Learned estimates of DFT results for real and hypothetical materials.

barium zirconate (BaZrO$_3$) (I4/m, tetragonal), (110)-oriented surface
functional: ML-r²SCAN
energy of sulfur adsorption with the regularized-restored SCAN (r²SCAN) functional: -0.07 eV

MgNpTl2 (P4/mmm), (101) surface
functional: ML-RPBE
adsorption energy of atomic nitrogen at the GGA-RPBE level: -0.95 eV

Lu3Au4Sn4 (Immm), (001) surface
functional: ML-RPBE
RPBE-calculated adsorption energy E$_{ads}$ for OH: -1.38 eV

Sc$_6$Mg$_6$ReZr$_{11}$Sn$_{12}$ (Pm, monoclinic), (100)-oriented surface
functional: ML-RPBE
adsorption energy of atomic sulfur at the GGA-RPBE level: -2.86 eV

Y2Co7Sn2Pt5 (P4/m), (120) surface
functional: ML-RPBE
RPBE-calculated adsorption energy E$_{ads}$ for CH$_3$: 0.54 eV

Hf$_2$Se$_3$Te (Cm, monoclinic), (20$\bar{1}$)-oriented surface
functional: ML-r²SCAN
r2SCAN-calculated adsorption energy E$_{ads}$ for OH: 0.08 eV

RbY$_3$Pt$_8$ (R3m, rhombohedral), (11$\bar{2}$0)-oriented surface
functional: an ML model of the study of adsorption in HSE06+D4 (starting from r²SCAN's structures)
CO adsorption energy (HSE06+D4): -2.35 eV

Ba$_2$SnTe$_4$ (C2/m, monoclinic), (100)-oriented surface
functional: ML-r²SCAN
r2SCAN-calculated adsorption energy E$_{ads}$ for H$_2$O: -0.60 eV